Surrogate-model predictions

| compound | space group | system | functional | result |
|---|---|---|---|---|
| SiC | P63mc | +3 state of diffusing Cr interstitials, 4H | ML-r2SCAN | migration energy 2.98 eV |
| Al2O3 | C2/m | W in interstitial configuration in charge state +1, θ-phase | ML-estimated r2SCAN | long-range migration barrier 0.77 eV |
| ZrO2 | - | 0 state of the interstitial Ti atom, monoclinic | ML-r2SCAN | rate-limiting migration barrier 2.38 eV |